Machine-learning estimates for known or invented materials (not simulated directly).

TiN (001) coating on Ta₂O₅ (111) (B-type pentoxide structure) by ML-r²SCAN+rVV10 with HSE06 band edges → n-type Schottky barrier 0.61 eV
Pd(111) on Ca-ended CaTiO3(010) (orthorhombic perovskite structure) by ML-r²SCAN+rVV10 with HSE06 band edges → n-type Schottky barrier 1.73 eV
Ga (010) coating on SrMoO₄ (001) (scheelite structure) by ML-r²SCAN+rVV10 with HSE06 band edges → n-type Schottky barrier 0.79 eV
Mo (110) coating on BaO-terminated BaSnO₃ (001) (cubic perovskite structure) by ML-r²SCAN+rVV10 with HSE06 band edges → n-type Schottky barrier -0.64 eV